ScSnTaO6 (P42nm) | ML-r2SCAN | hole density-of-states effective mass: 1.78 m₀
Na2Ge5 (P212121) | ML-r2SCAN+rVV10 | hole density-of-states effective mass: 0.96 m₀
MnMgMoF6 (#58) | ML-r2SCAN+U | hole density-of-states effective mass: 12.2 m₀
CsNdSe2 (R-3m) | ML-r2SCAN+rVV10 | hole density-of-states effective mass: 1.59 m₀
Tl5Mo2O12 (#5) | ML-r2SCAN+U | hole density-of-states effective mass: 5.8 m₀
FrKPtSe2 (#44) | ML-r2SCAN+rVV10 | hole density-of-states effective mass: 2.18 m₀
C9H16Sr4 (#2) | ML-r2SCAN+rVV10 | hole density-of-states effective mass: 4.9 m₀
Ag2Hf(GaO3)2 (#12) | ML-r2SCAN | hole density-of-states effective mass: 3.28 m₀
Pb2V5O12 (#13) | ML-r2SCAN+U | hole density-of-states effective mass: 10.1 m₀
Rb2Si10O21 (#2) | ML-r2SCAN+rVV10 | hole density-of-states effective mass: 9.5 m₀
C2PuO2S2 (#12) | ML-r2SCAN+rVV10 | hole density-of-states effective mass: 3.21 m₀
Ag2In2TeS3 (#64) | ML-r2SCAN | hole density-of-states effective mass: 1.21 m₀
GaTi2AuO6 (#146) | ML-r2SCAN+U | hole density-of-states effective mass: 9.0 m₀
MnSn2N4H8S4 (#15) | ML-r2SCAN+rVV10 | hole density-of-states effective mass: 6.0 m₀
Tl2HgBr2F2 (#105) | ML-r2SCAN+rVV10 | hole density-of-states effective mass: 2.54 m₀
NaCaTlCl6 (#163) | ML-r2SCAN+rVV10 | hole density-of-states effective mass: 14.2 m₀